Machine-learning estimates, not calculations

Q: What does ML-predicted r²SCAN+rVV10 give for an Au (100) [Fm-3m]/LaH2 (110) [Fm-3m] stack?
A: The work of separation is 1.98 J/m².

Task: estimate the ML-predicted r²SCAN+rVV10 result for a Pd3Sn (111) [Pm-3m]/MgI2 (0001) [P-3m1] stack (remark: this method failed a lab check: work of separation).
Answer: work of separation 0.39 J/m²

Q: What does ML-predicted r²SCAN+rVV10 give for a PrCd (110) [Pm-3m]/CoSn2 (100) [I4/mcm] stack?
A: The work of separation is 1.87 J/m².

Q: What does ML-predicted r²SCAN+rVV10 give for Pm-3m LiTl(110) on Pm-3m FeNi3(111)?
A: The work of separation is 2.31 J/m².

Q: What does ML-predicted r²SCAN+rVV10 give for a NiAl (110) [Pm-3m]/Ag2BaS2 (10-11) [P-3m1] stack (remark: this method failed a lab check: work of separation)?
A: The work of separation is 1.02 J/m².

Q: What does ML-predicted r²SCAN+rVV10 give for Ag(111) on YAlO3(010) (orthorhombic perovskite structure) (remark: this method failed a lab check: a work of adhesion's change between two substrates)?
A: The work of separation is 1.4 J/m².

Task: estimate the ML-predicted r²SCAN+rVV10 result for a HfRu (110) [Pm-3m]/MoP (10-10) [P-6m2] stack.
Answer: work of separation 4.16 J/m²

Task: estimate the ML-predicted r²SCAN+rVV10 result for a Li (100) [Im-3m]/GaN (110) [F-43m] stack (remark: this method failed a lab check: work of separation).
Answer: work of separation 1.99 J/m²